Estimates, from a fitted model

# ML-estimated Debye temperature θ_D [K]; ML-estimated bulk modulus [GPa]
Gd2W3O12 290 73
Ti0.89Fe1.11CrGa 460 150
CaO<sub>0.9</sub>Se<sub>0.1</sub> 560 100
Nd<sub>3</sub>Mn<sub>29</sub>Au<sub>4</sub>B<sub>10</sub> 410 140
LiS 400 32
Er<sub>0.199</sub>Mg<sub>3</sub>Sb<sub>0.995</sub>Te<sub>0.01</sub>Yb<sub>0.796</sub> 270 46
cubic Mg<sub>0.04</sub>Cd<sub>1.96</sub>Sb<sub>2</sub>O<sub>7</sub> [No. 227] 450 180
Ba<sub>0.8188</sub>Sr<sub>0.0712</sub>Ir<sub>4</sub>P<sub>12</sub> 390 160
Si<sub>0.58</sub>Ta<sub>0.42</sub> 480 200
Lu<sub>3</sub>Os<sub>2</sub>Ge<sub>3</sub> 270 140
Pd<sub>25</sub>Si<sub>9</sub> 320 180
PtReSn 240 190
Fe<sub>0.82</sub>Co<sub>0.18</sub>Sb<sub>2</sub>S<sub>4</sub> 240 37
Pb<sub>0.1</sub>Ge<sub>0.9</sub>Se<sub>0.66</sub>Te<sub>0.34</sub> 200 37
Fe<sub>3</sub>Ir<sub>4</sub>Si 320 260
cubic V<sub>0.71</sub>Ta<sub>0.29</sub> [No. 229] 300 170